ML-HSE06 gives LiCd2InTe2S2 (P-1) an estimated band gap of 1.9 eV.
ML-HSE06 predicts that Tl2MgSnTe4 (P4/nbm) has an electronic permittivity of 10.